Estimates, from a fitted model

# ML-estimated ΔH_f [eV/atom]; ML-estimated fusion temperature [kelvins]
Pb2.2Fe0.8O4 -1.28 1173
Rh0.268Hf0.402S2 -1.03 1319
Al4O12Ti3 -3.35 1957
TmAs5 -0.50 1113
GeH6I2N2 -0.37 521
Fe1.5Cr0.5O3 -1.88 1826
Ru4Br2O5 -0.93 1209
MnCl -1.04 928